Machine-learning estimates, not calculations

1. Immm Rb2PtS2(011)/P6_3mc ZnS(10-10) [4H polytype]: estimated r²SCAN+rVV10 work of separation (WoS) 0.62 J/m^2
2. P6_3/mmc Re(10-10)/Fm-3m KH(100): estimated r²SCAN+rVV10 (remark: this method failed a lab check: work of separation) work of separation (WoS) 1.19 J/m^2
3. P-6m2 WC(10-10)/P6_3/mmc Sr(0001): estimated r²SCAN+rVV10 work of separation (WoS) 2.59 J/m^2
4. Pnma Pd3B(001) on Fm-3m Co2MnSi(110): estimated r²SCAN+rVV10 work of separation (WoS) 3.75 J/m^2
5. Fd-3m ScNi2(100)/P2_13 RuSi(100): estimated r²SCAN+rVV10 (remark: this method failed a lab check: work of separation) work of separation (WoS) 4.7 J/m^2
6. Fm-3m Ni(100)/R-3m PtTe(0001): estimated r²SCAN+rVV10 work of separation (WoS) 2.23 J/m^2
7. Pm-3m LiTl(110)/P-62m NaO(10-10): estimated r²SCAN+rVV10 (remark: this method failed a lab check: work of separation) work of separation (WoS) 1.28 J/m^2
8. P42/mnm MoO2(100) on C2/m TaSb2(001): estimated r²SCAN+rVV10 work of separation (WoS) 2.5 J/m^2
9. R-3m Bi(01-12)/I-42m NiSi3P4(100): estimated r²SCAN+rVV10 (remark: this method failed a lab check: work of separation) work of separation (WoS) 0.72 J/m^2
10. P4/mcc TaTe4(100) on R-3m SrCN2(01-12): estimated r²SCAN+rVV10 (remark: this method failed a lab check: work of separation) work of separation (WoS) 0.28 J/m^2
11. Fm-3m Ag(110) on R-3c AlF3(10-14): estimated r²SCAN+rVV10 (remark: this method failed a lab check: work of separation) work of separation (WoS) 0.38 J/m^2
12. Fd-3m LiGa(111) on Im-3m Na(111): estimated r²SCAN+rVV10 work of separation (WoS) 0.72 J/m^2
13. Cu(111) on NaF(001) (rock salt structure): estimated r²SCAN+rVV10 (remark: this method failed a lab check: a work of adhesion's change between two substrates) interfacial cleavage energy 0.38 J/m^2
14. P-3m1 Ni2In3(0001)/Pm-3m YB6(111): estimated r²SCAN+rVV10 work of separation (WoS) 1.32 J/m^2
15. Fm-3m Th(100)/Pca2_1 HfO2(100): estimated r²SCAN+rVV10 (remark: this method failed a lab check: work of separation) work of separation (WoS) 2.23 J/m^2
16. P63/mmc Co(10-11) on P6222 NbSi2(10-10): estimated r²SCAN+rVV10 work of separation (WoS) 4.09 J/m^2